Surrogate-model predictions

Formula & Space group & Case & Theory & Remark & Result \\
\hline
InGaZnO4 & P2/m & Sb on Zn's site next to a vacancy of Zn, an ordered alloy & ML-HSE06 hybrid DFT & shallow levels aren't counted & ε(0/-1) − Ev 2.85 eV \\
2H-AlN & - & Sc replacing Al complexed with Zr replacing Al & ML-HSE06 hybrid DFT & shallow levels aren't counted & ε(+1/0) − Ev 4.26 eV \\
rutile SnO2 & - & Cd replacing Sn complexed with H at an interstitial site & ML-HSE06 hybrid DFT & shallow levels aren't counted & ε(+1/0) − Ev 0.51 eV \\
monoclinic HfO2 & - & Br replacing O complexed with N at an interstitial site & estimated HSE06 hybrid DFT & shallow levels aren't counted & ε(+2/0) − Ev 2.34 eV \\
α-Al2O3 & R-3c & Hf replacing Al complexed with Y replacing Al & estimated HSE06 hybrid DFT & shallow levels aren't counted & ε(+1/0) − Ev 6.46 eV \\
zinc-blende SiGe & - & Fe at an interstitial site complexed with O at an interstitial site, atomically ordered alloy & ML-estimated HSE06 hybrid DFT & shallow levels aren't counted & ε(+1/0) − Ev 0.52 eV \\
tetragonal SrTiO3 & I4/mcm & As on Sr's site next to W on Ti's site & surrogate HSE06 hybrid DFT & shallow levels aren't counted & ε(-1/-2) − Ev 3.37 eV \\
rhombohedral LaAlO3 & R-3c & Ag replacing Al complexed with Na replacing La & surrogate HSE06 hybrid DFT & shallow levels aren't counted & ε(+1/0) − Ev 0.27 eV \\
2H-WS2 & - & F replacing S complexed with a W monovacancy & surrogate HSE06 hybrid DFT & shallow levels aren't counted & ε(-1/-2) − Ev 0.92 eV \\
diamond-cubic Ge & Fd-3m & As on Ge's site next to Te on Ge's site & estimated HSE06 hybrid DFT & shallow levels aren't counted & ε(+3/+2) − Ev 0.14 eV \\
bixbyite Y2O3 & - & B replacing Y complexed with Na at an interstitial site & estimated HSE06 hybrid DFT & shallow levels aren't counted & ε(+3/+2) − Ev 0.3 eV \\
α-quartz SiO2 & P3221 & C on Si's site next to interstitial N & ML-estimated HSE06 hybrid DFT & shallow levels aren't counted & ε(+2/+1) − Ev 0.72 eV \\
h-BN & - & Nb replacing B complexed with vanadium at an interstitial site & ML-HSE06 hybrid DFT & shallow levels aren't counted & ε(+3/+2) − Ev 1.2 eV \\
sinoite (Si2N2O) & - & Fe replacing Si complexed with a N monovacancy & ML-HSE06 hybrid DFT & shallow levels aren't counted & ε(-1/-2) − Ev 4.86 eV \\
HfZrO4 & Pc & Be replacing Zr complexed with Sc replacing Zr, atomically ordered alloy & estimated HSE06 hybrid DFT & shallow levels aren't counted & ε(-1/-3) − Ev 1.77 eV \\
4H-SiC & - & Bi replacing C complexed with S replacing C & ML-predicted HSE06 hybrid DFT & shallow levels aren't counted & ε(+3/+1) − Ev 1.82 eV \\